Compound & Theory & Remark & Effective work function (EWF) [eV] \\
\hline
crystalline V3Zr on amorphous Al2O3 with 2 O/nm² between them & ML-r²SCAN & a learned potential made the glass; this method failed a lab check & 3.55 \\